Compound  Space group  System  Method  Remark  Change in net magnetic moment per vacancy [μB]
tetragonal La2Yb3MgN2  P4/nbm  neutral N-site vacancy  ML-r²SCAN+rVV10  -  -0.002
Mg8GaGe7N16  P1  neutral N vacancy  ML-r2SCAN  -  -0.035
GeSe  P1  neutral Se vacancy  ML-r²SCAN+D4  -  0.000
rhombohedral Ba7Nb6O21  R-3m  neutral O-site vacancy  ML-PBEsol  -  0.020
tetragonal BiOMo  I4/mmm  neutral Mo-site vacancy  ML-r2SCAN  -  0.004
Al5P3Se3  Pmm2  neutral Se vacancy  ML-r2SCAN  -  0.003
monoclinic Gd2CuPbO6  C2/c  neutral O-site vacancy  ML-r2SCAN  -  0.006
cubic Ti21Nb7Al4As8N24  Fm-3m  neutral N-site vacancy  ML-r2SCAN  -  0.002
rhombohedral GaCrO3  R32  neutral O-site vacancy  ML-r2SCAN  -  -0.001
Ca5Pb3  P63/mcm  neutral Pb vacancy  ML-r2SCAN  -  -0.001
orthorhombic Sr2Al2O5  Pbca  neutral O-site vacancy  ML-r2SCAN  -  0.001
monoclinic Al23Se28  Cm  neutral Al-site vacancy  ML-r²SCAN+rVV10  -  0.013
rhombohedral BHf4Sn2N3  R-3m  neutral B-site vacancy  ML-r2SCAN  -  0.000
trigonal Ca3TbH9  P-3m1  neutral Tb-site vacancy  ML-r2SCAN  4f moments left out  0.016
tetragonal Rb2FeWO8  I-4  neutral O-site vacancy  ML-r2SCAN  -  0.011
orthorhombic PtAuAsS2  Cmc21  neutral S-site vacancy  ML-r2SCAN  -  0.000
MgAl2Ga  P4/mmm  neutral Ga vacancy  ML-r2SCAN  -  0.000
Ag3Sn2Si3P6  I-43m  neutral Ag vacancy  ML-r2SCAN  -  0.002
Fe4Ni5Al10  R-3m  neutral Fe vacancy  ML-r2SCAN  -  1.729
tetragonal ZnCd4O5  I-4  neutral O-site vacancy  ML-r2SCAN  -  0.002
monoclinic AgAs4O10  Cm  neutral O-site vacancy  ML-r2SCAN  -  -0.006
Ca2SnO4  P4122  neutral O vacancy  ML-r2SCAN  -  0.002
monoclinic Cu2Y8O21  C2/m  neutral O-site vacancy  ML-r2SCAN  -  -0.004
tetragonal Sr2NiScPO3  P4/nmm  neutral O-site vacancy  ML-r2SCAN  -  0.028
orthorhombic Sc2InGe  Cmcm  neutral In-site vacancy  ML-PBEsol  -  0.000
monoclinic Sr7In2S10  C2  neutral S-site vacancy  ML-r²SCAN+rVV10  -  0.002
hexagonal Ca2Ir12Sb7  P-6  neutral Sb-site vacancy  ML-r2SCAN  -  -0.007
cubic Ba2InAlO6  Fm-3m  neutral O-site vacancy  ML-r²SCAN+rVV10  -  -0.155
hexagonal LaPt6Sn4  P-6m2  neutral Sn-site vacancy  ML-PBEsol  -  -0.004
monoclinic CoNiSn2  P21  neutral Co-site vacancy  ML-r2SCAN  -  0.750
trigonal Ba2PdCl2  P-3m1  neutral Cl-site vacancy  ML-r²SCAN+rVV10  -  0.939
Li2BeTe  Fm-3m  neutral Te vacancy  ML-r²SCAN+rVV10  -  -0.005